Estimates, from a fitted model

Columns: ML-estimated bandgap [eV]; ML-estimated Debye temperature Θ_D [kelvin]; ML-estimated room-temperature thermal conductivity [W/(cm K)]; ML-estimated melting temperature [K]
Mg<sub>0.96</sub>Bi<sub>0.04</sub>O is 5.72, 811, 0.13, 2500
Nd2O2(GeN2) is 3.02, 338, 0.038, 1900
K<sub>0.8</sub>Na<sub>0.2</sub>Ge<sub>3</sub>P<sub>3</sub> (Pmc2<sub>1</sub>) is 2.00, 271, 0.026, 890
AlAgN4O12 is 3.58, 258, 0.014, 510
Fe<sub>2</sub>Sr<sub>2</sub>S<sub>5</sub> is 0.58, 273, 0.019, 1400
YAu<sub>1.2</sub>Cu<sub>1.8</sub>Te<sub>3</sub> is 0.28, 178, 0.008, 1200
Ba2CdTeSe6 is 1.68, 192, 0.0054, 1100
CdS0.13Te0.87 is 1.44, 160, 0.019, 1300
Sm3As5O12 is 3.68, 333, 0.024, 1200
EuSe0.94S0.06 is 2.10, 228, 0.026, 2100
Eu<sub>0.58</sub>Sr<sub>0.42</sub>S is 2.00, 275, 0.025, 2000
P<sub>0.3</sub>Sb<sub>0.7</sub>Si is 1.37, 268, 0.080, 970
MoKBrO<sub>2</sub>F<sub>6</sub> is 3.32, 200, 0.008, 480
TaHoS<sub>4</sub> is 1.65, 248, 0.017, 1700
Na0.7K0.3MnAs is 0.93, 255, 0.038, 1200
Au<sub>2</sub>PbNb<sub>8</sub>Rb<sub>2</sub>O<sub>25</sub> is 2.63, 347, 0.014, 1400
Cd<sub>3</sub>Pb<sub>2</sub>Ga<sub>3</sub>La<sub>3</sub>S<sub>14</sub> is 2.37, 247, 0.0078, 1300
BiAlP<sub>2</sub>O<sub>8</sub> (I4<sub>1</sub>/amd) is 4.66, 441, 0.025, 1300
Ag<sub>3</sub>Ga<sub>3</sub>Sn<sub>7</sub>Se<sub>20</sub> is 1.60, 180, 0.0062, 960
AgIn<sub>3</sub>As<sub>2</sub>Se<sub>2</sub> (P-4m2) is 0.50, 204, 0.019, 1200
zinc dihydride (ZnH<sub>2</sub>) (Pnma) is 4.84, 325, 0.044, 390
AlB<sub>7</sub>O<sub>12</sub> is 7.18, 721, 0.064, 1000
K2SnI5.5Br0.5 is 1.44, 109, 0.0039, 650
Ag<sub>3</sub>KO<sub>2</sub> is 1.75, 173, 0.010, 910